Estimates for ideal, clean interfaces

{"compound": "cubic LiCl(100) with a cubic MgAu(110) overlayer", "method": "estimated r²SCAN+rVV10", "remark": "this method failed a lab check: work of separation", "work of separation [J/m²]": 0.34}
{"compound": "orthorhombic SrZrO3(010) with a hexagonal NbN(10-10) overlayer", "method": "estimated r²SCAN+rVV10", "remark": "this method failed a lab check: work of separation", "work of separation [J/m²]": 1.83}
{"compound": "cubic Si(100) with a hexagonal FeSn(10-10) overlayer", "method": "estimated r²SCAN+rVV10", "remark": "this method failed a lab check: work of separation", "work of separation [J/m²]": 2.12}
{"compound": "tetragonal Sr2ZnN2(001) with a tetragonal Cs2HgO2(110) overlayer", "method": "estimated r²SCAN+rVV10", "work of separation [J/m²]": 0.56}
{"compound": "cubic ScRh3(100) with an orthorhombic Cu3Sn(001) overlayer", "method": "estimated r²SCAN+rVV10", "work of separation [J/m²]": 3.6}
{"compound": "cubic Na(110) with a hexagonal Pd2Ge(10-10) overlayer", "method": "estimated r²SCAN+rVV10", "work of separation [J/m²]": 1.66}
{"compound": "tetragonal CoF2(100) with a tetragonal Ba3In2O6(001) overlayer", "method": "estimated r²SCAN+rVV10", "work of separation [J/m²]": 0.72}
{"compound": "I4/mmm In(110) on Pm-3m LuPd(110)", "method": "estimated r²SCAN+rVV10", "work of separation [J/m²]": 1.94}
{"compound": "cubic ZnSe2(110) with a tetragonal FePt(100) overlayer", "method": "estimated r²SCAN+rVV10", "remark": "this method failed a lab check: work of separation", "work of separation [J/m²]": 1.91}
{"compound": "tetragonal CsN3(100) with a hexagonal VP(10-10) overlayer", "method": "estimated r²SCAN+rVV10", "remark": "this method failed a lab check: work of separation", "work of separation [J/m²]": 0.25}
{"compound": "Pm-3m NdZn(100) on P-43m Cu3NbSe4(100)", "method": "estimated r²SCAN+rVV10", "remark": "this method failed a lab check: work of separation", "work of separation [J/m²]": 1.97}
{"compound": "Fm-3m LaMg3(110) on Pnma Fe3C(010)", "method": "estimated r²SCAN+rVV10", "work of separation [J/m²]": 2.35}
{"compound": "cubic Li2Se(111) with a cubic Cu(100) overlayer", "method": "estimated r²SCAN+rVV10", "remark": "this method failed a lab check: work of separation", "work of separation [J/m²]": 0.74}
{"compound": "hexagonal Lu(0001) with a cubic Cu(100) overlayer", "method": "estimated r²SCAN+rVV10", "work of separation [J/m²]": 3.37}
{"compound": "B-terminated ZrB2(0001) (aluminium diboride type) with a Co(0001) overlayer", "method": "estimated r²SCAN+rVV10", "remark": "this method has passed no lab check, and failed one on pairs that react", "work of separation [J/m²]": 5.27}
{"compound": "cubic Ta(110) with a tetragonal Hf2Si(211) overlayer", "method": "estimated r²SCAN+rVV10", "work of separation [J/m²]": 4.62}